At the ML-HSE06+SOC level, Cd0.9375Mg0.0625S/ZnS on Ge(001) (remark: this method failed a lab check) shows a barrier height for electrons going from the first layer to the second layer of 0.8 eV.

According to ML-HSE06+SOC, Zn0.9375Cd0.0625Te/In0.5625Al0.4375As on InAs0.0625P0.9375(110) (remark: this method failed a lab check) has a barrier height for electrons going from the first layer to the second layer of -0.9 eV.

At the ML-HSE06+SOC level, the In0.1875Al0.75Ga0.0625As–Al0.8125Ga0.1875As heterointerface (substrate: GaAs(001)) (remark: this method failed a lab check) shows a barrier height for electrons going from the first layer to the second layer of 0.0 eV.

At the ML-HSE06+SOC level, the AlP0.5625Sb0.4375–In0.5625Al0.4375As heterointerface (substrate: GaSb(001)) (remark: this method failed a lab check) shows a barrier height for electrons going from the first layer to the second layer of -0.2 eV.

According to ML-HSE06+SOC, the GaP–AlAs heterointerface (substrate: GaAs(110)) (remark: this method failed a lab check) has a barrier height for electrons going from the first layer to the second layer of 0.0 eV.

At the ML-HSE06+SOC level, Al0.8125Ga0.1875As0.0625Sb0.9375/GaAs0.125Sb0.875 on Al0.5Ga0.5Sb(001) (remark: this method failed a lab check) shows a barrier height for electrons going from the first layer to the second layer of -0.7 eV.

At the ML-HSE06+SOC level, Zn0.375Cd0.625S/Al0.5Ga0.5As on GaAs(110) (remark: this method failed a lab check) shows a barrier height for electrons going from the first layer to the second layer of 0.8 eV.

According to ML-HSE06+SOC, GaAs/Zn0.5625Mg0.4375Se on GaAs(001) (remark: this method failed a lab check) has a barrier height for electrons going from the first layer to the second layer of 0.2 eV.

At the ML-HSE06+SOC level, the In0.125Al0.1875Ga0.6875P–In0.25Al0.75P heterointerface (substrate: GaSb(001)) (remark: this method failed a lab check) shows a barrier height for electrons going from the first layer to the second layer of 0.1 eV.

According to ML-HSE06+SOC, the Al0.0625Ga0.9375As–In0.75Al0.25As heterointerface (substrate: InP(110)) (remark: this method failed a lab check) has a barrier height for electrons going from the first layer to the second layer of 0.2 eV.

According to ML-HSE06+SOC, the In0.25Al0.25Ga0.5As–Hg0.6875Cd0.3125Te heterointerface (substrate: MgSe0.1875Te0.8125(110)) (remark: this method failed a lab check) has a barrier height for electrons going from the first layer to the second layer of 0.3 eV.

According to ML-HSE06+SOC, Al0.75Ga0.25As/In0.25Ga0.75As0.9375Sb0.0625 on Al0.5625Ga0.4375P(001) (remark: this method failed a lab check) has a barrier height for electrons going from the first layer to the second layer of -0.1 eV.